Output of a DFT surrogate for materials that may not exist (not simulated directly):

Ba2Ni4ZnSn3 (space group P-4m2, #115) | ML-r2SCAN meta-GGA | formation enthalpy: -0.31 eV/atom
Cs3La2YSc2Te9 (space group P4_122, #91) | ML-r2SCAN+rVV10 | formation enthalpy: -1.63 eV/atom
Zr5Ga2Tm4 (space group Pbam) | ML-r2SCAN meta-GGA | formation enthalpy: -0.26 eV/atom
Zr3Rh (space group Cmcm, #63) | ML-r2SCAN meta-GGA | formation enthalpy: -0.42 eV/atom